Surrogate-model predictions

| crystal | symmetry | system | theory | remark | result |
|---|---|---|---|---|---|
| alpha-Al2O3 | R-3c | C-on-O substitution next to a vacancy left by a missing Al atom | ML-predicted HSE06 | shallow levels aren't counted | transition level above valence band (-4/-5) 5.64 eV |
| HfZrO4 | Pc | Al_Hf substitution next to substitutional Ca on the Hf sublattice, an ordered alloy | ML-predicted HSE06 | shallow levels aren't counted | +1/0 ionization level above the VBM 0.71 eV |
| monoclinic HfO2 | - | one Cr atom in an interstitial position as a nearest neighbour of the F interstitial | ML-HSE06 | shallow levels aren't counted | transition level above valence band (-1/-2) 5.1 eV |
| ceria (CeO2) | Fm-3m | Y on Ce's site next to interstitial Cu | ML-estimated HSE06 | shallow levels aren't counted | position of the +1/0 level above the VBM 2.04 eV |
| α-quartz SiO2 | - | nearest-neighbour pair of the B-on-Si substitution and a single C interstitial | ML-HSE06 | shallow levels aren't counted | E(+1/0) − E_VBM 4.04 eV |
| 4H-SiC | P63mc | complex of Bi substituting for C and Au substituting for Si at nearest-neighbour separation | ML-HSE06 | shallow levels aren't counted | transition level for +2/+1 relative to the VBM 0.19 eV |
| hexagonal GaN | - | extra Mn atom between lattice sites paired with the In-on-Ga substitution at nearest-neighbour distance | estimated HSE06 | shallow levels aren't counted | transition level above valence band (+3/+2) 0.58 eV |
| h-BN | - | interstitial O next to substitutional Li on the B site | ML-HSE06 | shallow levels aren't counted | -1/-2 level relative to the VBM 3.33 eV |
| SiGe, ordered as zinc blende (the real alloy is random) | - | C on Ge's site next to C on Si's site | ML-estimated HSE06 | shallow levels aren't counted | position of the -1/-2 level above the VBM 0.98 eV |
| zinc-blende GaAs | F-43m | C on As's site next to K on Ga's site | ML-predicted HSE06 | shallow levels aren't counted | energy of the 0/-1 transition above the valence band top 0.16 eV |
| wurtzite AlN | P63mc | nearest-neighbor pair of a vacancy on the Al site and a Cl_N substitution | ML-predicted HSE06 | shallow levels aren't counted | thermodynamic charge transition level (0/-1) from the valence band 2.61 eV |
| monoclinic ZrO2 | - | V_O defect and a single N interstitial on neighbouring sites | ML-predicted HSE06 | shallow levels aren't counted | E(0/-1) − E_VBM 4.25 eV |
| silicon | - | complex of Mn at an interstitial site and S on the Si sublattice at nearest-neighbour separation | ML-HSE06 | shallow levels aren't counted | transition level for +1/0 relative to the VBM 1.03 eV |
| beta-Ga2O3 | C2/m | Nb at a Ga site next to a Cu interstitial | ML-HSE06 | shallow levels aren't counted | transition level above valence band (+2/+1) 3.06 eV |
| β-Si3N4 | P63/m | La on the Si sublattice and the Zn_Si substitutional defect side by side | surrogate HSE06 | shallow levels aren't counted | thermodynamic 0/-1 level above the valence band 1.05 eV |
| quartz-type GeO2 | - | nearest-neighbor pair of a potassium interstitial and a missing oxygen atom | estimated HSE06 | shallow levels aren't counted | ε(+1/-1) − E_V 4.7 eV |
| diamond-cubic Ge | Fd-3m | Ru substituting for Ge paired with an extra Be atom between lattice sites at nearest-neighbour distance | surrogate HSE06 | shallow levels aren't counted | transition level for +1/0 relative to the VBM 0.34 eV |
| cubic InP | F-43m | nearest-neighbor pair of a Ni interstitial and Ta at an In site | ML-estimated HSE06 | shallow levels aren't counted | +1/0 level, VBM-referenced 1.13 eV |
| wurtzite ZnO | - | lithium in place of one zinc atom next to a chromium interstitial | surrogate HSE06 | shallow levels aren't counted | ε(+1/0) − E_V 2.17 eV |